Machine-learning estimates, not calculations

ML-estimated HSE gives the Cr_i-Li_In complex in InGaZnO4 (P2/m, monoclinic) (ordered alloy) a binding energy (positive = bound) for p-type limit, EF = Ev of 2.4 eV.
ML-predicted HSE predicts that the W_Mo-Re_Mo complex in 2H-MoS2 (P63/mmc, hexagonal) has a binding energy (positive = bound) for (Re_Mo–W_Mo)^• formed from Re_Mo^• + W_Mo^× of -0.19 eV.
ML-predicted HSE predicts that the V_O-Re_Hf complex in HfZrO4 (Pc, monoclinic) (ordered alloy) (remark: shallow levels aren't counted) has a (3+/4+) transition level above the valence band of 2.37 eV.
ML-predicted HSE gives the N_i-Cd_Al complex in 2H-AlN (remark: shallow levels aren't counted) a (0/+) donor level above the valence band of 1.2 eV.